# Output of a DFT surrogate for known or invented materials (not first-principles results)

Pnma PtSi(011) on P42/mnm MoO2(001), fit 4 | ML-r2SCAN+rVV10 (remark: this method failed a lab check) | ideal work of separation: 2.09 J/m²
CdGeAs2 (100) (I-42d)/CaMoO4 (001) (I4_1/a) junction | ML-r2SCAN+rVV10 (remark: this method failed a lab check) | ideal work of separation: 0.40 J/m²
NdHg (110) (Pm-3m)/SnS (100) (Pnma) junction | ML-r2SCAN+rVV10 (remark: this method failed a lab check) | ideal work of separation: 1.32 J/m²
P-3m1 Sm2O2S(0001) on Pnma Ca3AsN(110) | ML-r2SCAN+rVV10 (remark: this method failed a lab check) | ideal work of separation: 0.72 J/m²
Zr (10-10) (P6_3/mmc)/Mo (111) (Im-3m) junction | ML-r2SCAN+rVV10 (remark: this method failed a lab check) | ideal work of separation: 4.83 J/m²
FeSn (20-21) (P6/mmm)/ScAl3 (100) (Pm-3m) junction | ML-r2SCAN+rVV10 (remark: this method failed a lab check) | ideal work of separation: 2.45 J/m²
Na3AgO2 (001) (Ibam)/YMg (100) (Pm-3m) junction | ML-r2SCAN+rVV10 (remark: this method failed a lab check) | ideal work of separation: 2.38 J/m²
Pnma GdGaO3(001) on P63/mmc WSe2(0001) | ML-r2SCAN+rVV10 (remark: this method failed a lab check) | ideal work of separation: 0.42 J/m²
Pm (0001) (P6_3/mmc)/B6As (10-11) (R-3m) junction | ML-r2SCAN+rVV10 (remark: this method failed a lab check) | ideal work of separation: 3.57 J/m²
Zr5Al3C (10-10) (P6_3/mcm)/InBi (001) (P4/nmm) junction | ML-r2SCAN+rVV10 (remark: this method failed a lab check) | ideal work of separation: 1.54 J/m²
Fm-3m Xe(111) on R3m GeTe(11-20) | ML-r2SCAN+rVV10 (remark: this method failed a lab check) | ideal work of separation: 0.17 J/m²
TaB2 (0001) (P6/mmm)/ScAs (100) (Fm-3m) junction | ML-r2SCAN+rVV10 (remark: this method failed a lab check) | ideal work of separation: 2.93 J/m²
LuPd (111) (Pm-3m)/Li2O (111) (Fm-3m) junction | ML-r2SCAN+rVV10 (remark: this method failed a lab check) | ideal work of separation: 1.08 J/m²
Xe (100) (Fm-3m)/Cu3Au (111) (Pm-3m) junction, coincidence cell 4 | ML-r2SCAN+rVV10 (remark: this method failed a lab check) | ideal work of separation: 0.29 J/m²
I-42m Cu2CdSnTe4(101) on I4/mcm CoSn2(110) | ML-r2SCAN+rVV10 (remark: this method failed a lab check) | ideal work of separation: 1.09 J/m²
F-43m AlSb(110) on Fd-3m La2Zr2O7(110) | ML-r2SCAN+rVV10 (remark: this method failed a lab check) | ideal work of separation: 0.74 J/m²
P3121 GeO2(10-10) on Cmcm ScGe(111) | ML-r2SCAN+rVV10 (remark: this method failed a lab check) | ideal work of separation: 2.61 J/m²
Fm-3m NbC(100) on Pm-3m Ti3AlC(100) | ML-r2SCAN+rVV10 (remark: this method failed a lab check) | ideal work of separation: 3.88 J/m²
CuSe2 (010) (Pnnm)/Si2N2O (110) (Cmc2_1) junction | ML-r2SCAN+rVV10 (remark: this method failed a lab check) | ideal work of separation: 0.71 J/m²
Pt (111) (Fm-3m)/AgGaS2 (110) (I-42d) junction | ML-r2SCAN+rVV10 (remark: this method failed a lab check) | ideal work of separation: 1.85 J/m²
CaF2 (110) (Fm-3m)/PbS (111) (Fm-3m) junction | ML-r2SCAN+rVV10 (remark: this method failed a lab check) | ideal work of separation: 0.40 J/m²
WC (11-20) (P-6m2)/MgTi2O5 (001) (Cmcm) junction | ML-r2SCAN+rVV10 (remark: this method failed a lab check) | ideal work of separation: 2.07 J/m²
PbTe (100) (Fm-3m)/Si (100) (Fd-3m) junction | ML-r2SCAN+rVV10 (remark: this method failed a lab check) | ideal work of separation: 1.10 J/m²
Zr (0001) (P6_3/mmc)/CoS2 (100) (Pa-3) junction | ML-r2SCAN+rVV10 (remark: this method failed a lab check) | ideal work of separation: 3.88 J/m²
MgSiAs2 (100) (I-42d)/SrO (100) (Fm-3m) junction | ML-r2SCAN+rVV10 (remark: this method failed a lab check) | ideal work of separation: 0.77 J/m²
ScF3 (110) (Pm-3m)/AgLaOS (102) (P4/nmm) junction | ML-r2SCAN+rVV10 (remark: this method failed a lab check) | ideal work of separation: 1.08 J/m²
ZrSi2 (010) (Cmcm)/FeSe2 (001) (Pnnm) junction, coincidence cell 2 | ML-r2SCAN+rVV10 (remark: this method failed a lab check) | ideal work of separation: 2.38 J/m²
Nb3Pt (100) (Pm-3n)/B4C (010) (Cm) junction | ML-r2SCAN+rVV10 (remark: this method failed a lab check) | ideal work of separation: 4.87 J/m²
C (110) (Fd-3m)/Co2MnSi (110) (Fm-3m) junction | ML-r2SCAN+rVV10 (remark: this method failed a lab check) | ideal work of separation: 5.06 J/m²
GeSe (100) (Pnma)/Cu2O (110) (Pn-3m) junction | ML-r2SCAN+rVV10 (remark: this method failed a lab check) | ideal work of separation: 1.01 J/m²
Sr3As4 (110) (Fdd2)/GeS (100) (Pnma) junction | ML-r2SCAN+rVV10 (remark: this method failed a lab check) | ideal work of separation: 0.57 J/m²
NbN (10-10) (P-6m2)/HgCdO2 (11-1) (C2/m) junction | ML-r2SCAN+rVV10 (remark: this method failed a lab check) | ideal work of separation: 0.99 J/m²